Crystal	Symmetry	System	Theory	Median phonon mean free path for heat conduction [nm]
Ca₃Mn₃Te₂As₄O₂₀	P-1	at 300 K	ML-r²SCAN+U	13.9
Ba₂PtSO₆	P1	at 300 K	ML-DFT-r2SCAN	12.1
Cd2Cu4SnPtSe8	Cm	at 300 K	ML-DFT-r2SCAN	76
NiSnAs₄O₁₂	P-1	at 300 K	ML-r²SCAN+U	23.7